Surrogate-model predictions

formula & method & work of separation [J/m²] \\
\hline
NdRhO3(100) (Pnma) grown on Ga2AsP(112) (P-4m2) [zincblende (110)] & surrogate r2SCAN+rVV10 & 1.84 \\
Pm-3m Sc3InN(100) on R-3m PtCoO2(0001) & surrogate r2SCAN+rVV10 & 5.48 \\